At the ML-r2SCAN level, a-Al₂O₃ with a CrHf overlayer (remark: a learned potential made the glass; this method failed a lab check) shows an effective work function of 3.62 eV.
At the ML-r2SCAN level, a-HfO₂ with a CoMg overlayer, interfacial oxygen 2 nm⁻² (remark: a learned potential made the glass; this method failed a lab check) shows an effective work function of 3.47 eV.